ML-r2SCAN+rVV10 with HSE06 band edges gives the CaCl2(010)/Ba3MgNb2O9(11-20) heterojunction a band offset VBM(film) − VBM(substrate) of -0.1 eV.
ML-r2SCAN with HSE06 band edges gives Cu-site Co (CoCu) in SnCuPS in R3m, no. 160 (at the chemical potential limit most favorable to the defect) (remark: further charges may be stable) a formation energy with the Fermi level at midgap of 0.8 eV.
ML-r2SCAN+rVV10 predicts that C10H11N3O2 in P-1, no. 2 has a hole effective mass of 8 m_e.
ML-r²SCAN predicts that Zn6La2As3 in P-62m, no. 189 (remark: without LO-TO splitting) has a highest-frequency Γ mode without LO–TO splitting of 224 1/cm.
ML-r2SCAN+rVV10 predicts that Y0.55Sr0.45O1.275 glass (remark: a learned potential made the glass) has a formation energy of -3.4 eV per atom.
ML-r2SCAN with HSE06 band edges predicts that O-site Br (BrO) in lead uranate (PbUO4) in Pbcm, no. 57 (remark: further charges may be stable) has an E(+/0) - E_VBM of 1.6 eV.
ML-r2SCAN+rVV10 predicts that Ca2SBr2 in R-3m, no. 166 has an electron effective mass m* of 0.8 m_e.
ML-r²SCAN predicts that Cu2Na4F9 in I4122, no. 98 has a formation energy per atom of -2.4 eV per atom.
ML-r²SCAN predicts that a (001) slab of Sn3AuSr in I4mm, no. 107 has a specific surface energy of 0.5 J/m².
an ML model of a dielectric-dependent hybrid + SOC gives a Ca0.5Pb0.5Zr0.75Sn0.25O3/SrHf0.25Sn0.75O3 heterostructure on BaZrO3(001) (remark: this method failed a lab check) a band offset VBM(first layer) − VBM(second layer) of 1.3 eV.
ML-r2SCAN+rVV10 predicts that Nb(110)/scheelite-type SrMoO4(001) (remark: this method failed a lab check) has a work of separation W_sep of 1.9 J/m².
ML-r2SCAN+D4 gives Bi5Ni5Br2Cl3O10 in C2/m, no. 12 (remark: without LO-TO splitting) a highest-frequency Γ mode without LO–TO splitting of 622 1/cm.